Estimates for ideal, clean interfaces

- AgMg(110) on CoSi2(110) (fluorite structure): estimated r2SCAN+rVV10 (remark: this method has passed no lab check, and failed one on pairs that react) work of separation 2.27 J/m²
- monoclinic zirconia(110) on top of orthorhombic copper antimony disulfide (001): estimated r2SCAN+rVV10 work of separation 0.58 J/m²
- cubic lanthanum tristannide (100) on top of cubic niobium-tin(100): estimated r2SCAN+rVV10 work of separation 2.67 J/m²
- cubic cobalt(110) on top of hexagonal lanthanum fluoride selenide (10-10): estimated r2SCAN+rVV10 (remark: this method failed a lab check: work of separation) work of separation 0.48 J/m²
- tetragonal cobalt distannide (110) on top of orthorhombic CaAg(111): estimated r2SCAN+rVV10 work of separation 1.95 J/m²
- P6/mmm TaB2(10-11) on P-3m1 Ta2C(0001): estimated r2SCAN+rVV10 work of separation 4.83 J/m²
- hexagonal thallium(0001) on top of cubic indium monotelluride (100): estimated r2SCAN+rVV10 work of separation 0.69 J/m²
- zirconium(0001)/zinc fluoride (100): estimated r2SCAN+rVV10 (remark: this method has passed no lab check, and failed one on pairs that react) work of separation 2.9 J/m²
- tetragonal La2BiO2(101) on top of hexagonal molybdenum ditelluride (0001): estimated r2SCAN+rVV10 (remark: this method failed a lab check: work of separation) work of separation 0.52 J/m²
- orthorhombic BaAg2(011) on top of orthorhombic Cu2SnTe3(121): estimated r2SCAN+rVV10 work of separation 1.46 J/m²
- cubic nickel(100) on top of rhombohedral lithium cobalt oxide (0001): estimated r2SCAN+rVV10 (remark: this method failed a lab check: work of separation) work of separation 1.01 J/m²
- orthorhombic Hf3AlN(001) on top of cubic erbium antimonide (100): estimated r2SCAN+rVV10 work of separation 1.99 J/m²
- tetragonal Ca4As2O(001) on top of cubic chromium nitride (100): estimated r2SCAN+rVV10 work of separation 1.11 J/m²
- cubic CoGa(110) on top of trigonal Ni2In3(01-11): estimated r2SCAN+rVV10 work of separation 2.33 J/m²
- cubic YPd3(100) on top of cubic potassium hydride (110): estimated r2SCAN+rVV10 (remark: this method failed a lab check: work of separation) work of separation 1.49 J/m²
- hexagonal magnesium(0001) on top of cubic rubidium germanium iodide (110): estimated r2SCAN+rVV10 (remark: this method failed a lab check: work of separation) work of separation 0.4 J/m²